Estimates for ideal, clean interfaces

Compound; Functional; Remark; Work of separation [J m-2]
Ag(111)/Ga(111); ML-predicted r2SCAN+rVV10; -; 1.78
R-3m HgIn(10-14) on R-3 CaSnO3(01-12); ML-predicted r2SCAN+rVV10; this method failed a lab check: work of separation; 0.88
I4/mmm Y2BiO2(001) on P63/mmc PtSn(10-10); ML-predicted r2SCAN+rVV10; -; 2.1
F-43m GaSb(110) on R-3 ZnTiO3(10-14); ML-predicted r2SCAN+rVV10; -; 0.47
Cu(100)/RbPrSe2(10-11); ML-predicted r2SCAN+rVV10; this method failed a lab check: work of separation; 0.76
Cmcm YGe(111) on Fm-3m Ir(111); ML-predicted r2SCAN+rVV10; -; 3.84
CoPt(001)/VB2(10-11); ML-predicted r2SCAN+rVV10; -; 4.73
MnSb(10-10)/V3S(110); ML-predicted r2SCAN+rVV10; -; 2.09
Fm-3m Al(111) on P3121 GeO2(01-11); ML-predicted r2SCAN+rVV10; this method failed a lab check: work of separation; 2.56
Zr3Te(100)/Cu3TaSe4(100); ML-predicted r2SCAN+rVV10; this method failed a lab check: work of separation; 1.66
I41/amd YVO4(100) on P-3m1 SrMg2N2(0001); ML-predicted r2SCAN+rVV10; -; 0.86
Al(111)/monoclinic HfZrO4(10-2) [ferroelectric hafnia (210)]; ML-predicted r2SCAN+rVV10; this method failed a lab check: work of separation; 1.25